Surrogate-model predictions

When a pair made of a chlorine interstitial and an iron interstitial in cubic Y₂O₃ in Ia3̄ is calculated with estimated hybrid DFT (HSE06), the binding energy (Clᵢ⁺¹ + Feᵢ⁺³ ⇌ (Clᵢ-Feᵢ)⁺⁴, energy cost of separating the pair) is -0.66 eV.
We ran surrogate hybrid DFT (HSE06) on a pair made of zinc-site gallium and zinc-site lithium in ZnSe and found that its binding energy (Ga_Zn⁺¹ + Li_Zn⁻¹ ⇌ (Ga_Zn-Li_Zn)⁰, energy cost of separating the pair) is 0.44 eV.
When a pair made of gallium-site iron and gallium-site manganese in beta-Ga₂O₃ in C2/m is calculated with ML-predicted hybrid DFT (HSE06) (remark: shallow levels aren't counted), the (+2/+1) charge transition level above the VBM is 0.47 eV.
When Be on Ga's site next to Mo on Ga's site in zinc-blende GaAs in F-43m is calculated with estimated hybrid DFT (HSE06), the binding energy (Fermi energy at the conduction band edge, energy cost of separating the pair) is -0.11 eV.
When P migration by the interstitial mechanism in GeO2 in P3121 (α-quartz, charge +3) is calculated with ML-estimated hybrid DFT (HSE06), the migration barrier is 1.55 eV.
We ran estimated hybrid DFT (HSE06) on a pair made of tungsten-site beryllium and selenium-site sulfur in 2H-WSe₂ and found that its binding energy (Be_W⁻⁴ + S_Se⁰ ⇌ (Be_W-S_Se)⁻⁴, energy cost of separating the pair) is 0 eV.
We ran ML-hybrid DFT (HSE06) on As on C's site next to S on Si's site in 3C-SiC in F-43m and found that its binding energy (As_C⁺¹ + S_Si⁰ ⇌ (As_C-S_Si)⁺¹, energy cost of separating the pair) is 0.89 eV.
When a pair made of a substitutional oxygen impurity and a nitrogen interstitial in Ge is calculated with ML-hybrid DFT (HSE06), the binding energy (O_Ge⁺¹ + Nᵢ⁰ ⇌ (O_Ge-Nᵢ)⁺¹, energy cost of separating the pair) is 2 eV.
We ran ML-predicted hybrid DFT (HSE06) on a pair made of oxygen-site arsenic and lanthanum-site zinc in rhombohedral LaAlO₃ (remark: shallow levels aren't counted) and found that its (+2/0) charge transition level above the VBM is 2.09 eV.
When germanium hopping between interstitial positions in BAs in F4̄3m (zinc-blende, neutral) is calculated with surrogate DFT (r2SCAN), the migration barrier is 1.35 eV.
When a pair made of aluminum-site arsenic and aluminum-site scandium in corundum (Al₂O₃) is calculated with estimated hybrid DFT (HSE06) (remark: shallow levels aren't counted), the (-3/-4) charge transition level above the VBM is 8 eV.
When a pair made of hafnium-site tantalum and a vanadium interstitial in o-HfO₂ in Pca2₁ is calculated with ML-hybrid DFT (HSE06) (remark: shallow levels aren't counted), the (+3/+2) charge transition level above the VBM is 2.96 eV.
We ran ML-predicted hybrid DFT (HSE06) on Na on Cu's site next to Si on Cu's site in Cu2O in Pn-3m and found that its binding energy (Na_Cu⁰ + Si_Cu⁺¹ ⇌ (Na_Cu-Si_Cu)⁺¹, energy cost of separating the pair) is 0.26 eV.
We ran estimated hybrid DFT (HSE06) on K on Al's site next to Mg on Al's site in zinc-blende AlAs in F-43m and found that its binding energy (K_Al⁰ + Mg_Al⁻¹ ⇌ (K_Al-Mg_Al)⁻¹, energy cost of separating the pair) is 0.2 eV.
When a pair made of oxygen-site selenium and a cobalt interstitial in InGaZnO₄ in P2/m (an ordered alloy) is calculated with surrogate hybrid DFT (HSE06) (remark: shallow levels aren't counted), the (+3/+2) charge transition level above the VBM is 0.52 eV.
When a pair made of antimony-site carbon and gallium-site magnesium in GaSb is calculated with ML-hybrid DFT (HSE06), the binding energy (Fermi energy at mid-gap, energy cost of separating the pair) is 0.21 eV.